Values estimated by a neural network (not calculations).

NaZnAl2N3 (Pbca), (010) surface, from the bulk band edges by ML-r²SCAN => E_vac − E_VBM 4.0 eV
CoSb₂Mo₂O₁₀ (P1̄) by ML-r2SCAN+U => electron effective mass m* 3 m0